Compound	Space group	Method	ε_2 at 633 nm
Sr2Hf3Bi2Ir3PdPb	P-4m2	ML-DFT-r2SCAN	12.7
In4CuIr4	Imm2	ML-DFT-r2SCAN	16.8
Ca2GeMg	P4mm	ML-DFT-r2SCAN	18.2
Au2Pd7NiSe16	P4/mmm	ML-DFT-r2SCAN	18.3